Machine-learning estimates, not calculations

When Co migration by the interstitial mechanism in HfSiO4 in I41/amd (zircon-type, charge +3) is calculated with ML-predicted r²SCAN, the migration barrier is 0.84 eV.
We ran ML-predicted HSE06 on the Bi_C-H_i complex in 4H-silicon carbide (remark: shallow levels aren't counted) and found that its (+2/0) transition level above the valence band is 1.27 eV.
We ran surrogate HSE06 on B on Si's site next to Fe on Si's site in Si2N2O in Cmc21 and found that its E_bind for p-type limit, EF = Ev (> 0 is attractive) is 0.56 eV.
We ran estimated HSE06 on Ba on Hf's site next to Mo on Hf's site in monoclinic HfO2 in P21/c (remark: shallow levels aren't counted) and found that its (+1/0) donor level above the valence band is 1.03 eV.
We ran ML-predicted HSE06 on Lu on Mg's site next to S on O's site in MgO in Fm-3m (remark: shallow levels aren't counted) and found that its (0/-1) acceptor level above the valence band is 6.33 eV.
We ran estimated HSE06 on the C_i-Mn_i complex in silicon-I and found that its E_bind for C_i^{0} + Mn_i^{+1} → (C_i–Mn_i)^{+1} (> 0 is attractive) is 2.13 eV.
When the Fe_Be-N_i complex in wurtzite beryllium oxide is calculated with ML-HSE06, the E_bind for Fe_Be^{-2} + N_i^{-3} → (Fe_Be–N_i)^{-5} (> 0 is attractive) is -0.87 eV.
When a pair made of a C dopant on a N site and a vanadium interstitial in wurtzite gallium nitride is calculated with ML-estimated HSE06 (remark: shallow levels aren't counted), the (+2/+1) double donor level above the valence band is 1.97 eV.
We ran estimated HSE06 on Si hopping between interstitial positions in ordered ferroelectric Hf0.5Zr0.5O2 in Pc (charge state 0) and found that its migration barrier is 1.3 eV.
When the Mg_Zr-Na_Zr complex in m-zirconium dioxide is calculated with ML-predicted HSE06 (remark: shallow levels aren't counted), the (-3/-5) transition level above the valence band is 2.35 eV.
We ran ML-estimated HSE06 on Mg on Zn's site next to N on O's site in wurtzite ZnO in P63mc and found that its E_bind for neutral pair from neutral constituents (> 0 is attractive) is 0.01 eV.
We ran surrogate r²SCAN on Ti hopping between interstitial positions in rutile tin dioxide in P4_2/mnm (charge state +1) and found that its migration barrier is 0.99 eV.